Estimates, from a fitted model

# ML-estimated energy gap [eV]
AgHf1.03Mo0.97O6: 2.58
GdMgSb3Si: 0.61
Nd3Si2S8I0.2Cl0.8 (C2/c, monoclinic): 2.92
Mn2 Mo1 O7 Se1: 3.07
Gd0.89Sc1.11Se3: 1.20
Ag3 Mn1 O8 Sb1 Te2: 2.40
S6 Si1 Sn1 Yb2: 1.76
Cs0.1Rb0.9ScS2: 3.15